- RbBiBe2F8 [R32]: ML-DFT (r2SCAN) effective hole mass 11.3 m_0
- monoclinic Tl<sub>2</sub>Ge<sub>2</sub>Te<sub>7</sub>O<sub>6</sub> [P2<sub>1</sub>]: ML-r2SCAN+rVV10 effective hole mass 1.45 m_0
- orthorhombic Ac<sub>2</sub>ClF<sub>5</sub> [Immm]: ML-DFT (r2SCAN) effective hole mass 3.8 m_0
- monoclinic SrC<sub>2</sub> [C2/c]: ML-DFT (r2SCAN) effective hole mass 4.0 m_0
- monoclinic InBi<sub>2</sub>YO<sub>6</sub> [P2<sub>1</sub>/c]: ML-DFT (r2SCAN) effective hole mass 2.36 m_0
- Ba3PO2N2F [C2/c]: ML-DFT (r2SCAN) effective hole mass 2.99 m_0
- monoclinic C<sub>12</sub>H<sub>6</sub>F<sub>6</sub>N<sub>2</sub>O [C2/c]: ML-r2SCAN+rVV10 effective hole mass 8.4 m_0
- monoclinic Ce<sub>2</sub>CdCs<sub>2</sub>Se<sub>6</sub> [C2/m]: ML-r2SCAN+rVV10 effective hole mass 2.64 m_0
- monoclinic TiZnCu<sub>2</sub>O<sub>4</sub> [P2/m]: ML-DFT (r2SCAN) effective hole mass 1.91 m_0
- Na2Li2Sc3BiTe8 [P-1]: ML-r2SCAN+rVV10 effective hole mass 0.55 m_0
- Rb3Nb2CuSe2S6 [P1]: ML-r2SCAN+rVV10 effective hole mass 3.00 m_0
- monoclinic Ce<sub>2</sub>CaCs<sub>2</sub>Se<sub>6</sub> [C2/m]: ML-r2SCAN+rVV10 effective hole mass 2.62 m_0
- triclinic C<sub>8</sub>H<sub>12</sub>MnN<sub>2</sub>O<sub>4</sub>V [P-1]: ML-r2SCAN+rVV10 effective hole mass 23.8 m_0
- monoclinic Si<sub>5</sub>H<sub>11</sub>TlO<sub>8</sub>S [P2<sub>1</sub>]: ML-r2SCAN+rVV10 effective hole mass 5.0 m_0
- monoclinic Ge<sub>4</sub>O<sub>3</sub>S [P2/c]: ML-r2SCAN+rVV10 effective hole mass 0.89 m_0
- Fr14KRb2Na7Ga8F48 [Pmmn]: ML-DFT (r2SCAN) effective hole mass 19.1 m_0
- monoclinic BHfTa<sub>3</sub>O<sub>11</sub> [C2]: ML-DFT (r2SCAN) effective hole mass 3.23 m_0
- tetragonal Mg<sub>2</sub>LiCsAs<sub>2</sub> [P4mm]: ML-r2SCAN+rVV10 effective hole mass 0.76 m_0
- Sr3MnV2FeAtO10 [P21/m]: ML-DFT (r2SCAN) effective hole mass 5.4 m_0
- tetragonal Tl<sub>5</sub>O<sub>2</sub>Br [I4/mcm]: ML-r2SCAN+rVV10 effective hole mass 0.50 m_0
- tetragonal Na<sub>2</sub>TiGe<sub>4</sub>O<sub>11</sub>·2H<sub>2</sub>O [P42<sub>1</sub>2]: ML-DFT (r2SCAN) effective hole mass 15.2 m_0
- rhombohedral ZrTl<sub>3</sub>F<sub>7</sub> [R3m]: ML-DFT (r2SCAN) effective hole mass 2.63 m_0
- rhombohedral Al<sub>2</sub>CaGeO<sub>6</sub> [R-3]: ML-DFT (r2SCAN) effective hole mass 3.7 m_0
- trigonal Ag<sub>2</sub>NaRb<sub>3</sub>H<sub>6</sub> [P-3m1]: ML-DFT (r2SCAN) effective hole mass 1.52 m_0